These calculated values have been blurred a little, so none is exact.

Here the strongest segregation energy for W in Ni at 700 K is given by approximate r2SCAN as 0.1 eV.
Within approximate r2SCAN, the strongest segregation energy for Mn dissolved in Mo at 800 K comes to about -0.58 eV.
The value we adopt for the approximate r2SCAN strongest segregation energy of Au dissolved in Cu at 450 K is -0.47 eV.
Applied to Be dissolved in Mo at 900 K, approximate r2SCAN gives the strongest segregation energy as about -1.8 eV.
The approximate r2SCAN result for the strongest segregation energy of S dissolved in Ta at 450 K is -3.68 eV.
The short answer is that the approximate r2SCAN strongest segregation energy for In in Pt at 850 K is about -0.3 eV.
Note on N dissolved in Mo at 750 K: strongest segregation energy with approximate r2SCAN is -2.6 eV.
We report the approximate r2SCAN strongest segregation energy for C dissolved in Rh at 550 K as -0.92 eV.
System: Sc in Au at 750 K; functional: approximate r2SCAN; strongest segregation energy: about -0.08 eV.
For the strongest segregation energy of H dissolved in Ti at 750 K, approximate r2SCAN yields about -0.12 eV.
Going by approximate r2SCAN, the strongest segregation energy for Ga dissolved in Mo at 700 K should be about -0.91 eV.
Within the approximate r2SCAN approximation, the strongest segregation energy for Ti in an hcp Co matrix (T = 600 K) takes the value about -0.05 eV.
Within the approximate r2SCAN approximation, the strongest segregation energy for Ru dissolved in Ti at 400 K takes the value -1.1 eV.
Approximate r2SCAN predicts the strongest segregation energy for Cu in Co at 650 K to be -0.31 eV.
Method: approximate r2SCAN; property: strongest segregation energy; structure: Bi dissolved in Au at 750 K; value: about -0.6 eV.
If approximate r2SCAN is used for Sr dissolved in Cu at 700 K, the resulting strongest segregation energy is about -2.33 eV.
For a system consisting of Sn dissolved in Al at 600 K, the approximate r2SCAN strongest segregation energy is -0.93 eV.
The approximate r2SCAN result for the strongest segregation energy of Cd in Ti at 900 K is about -0.14 eV.
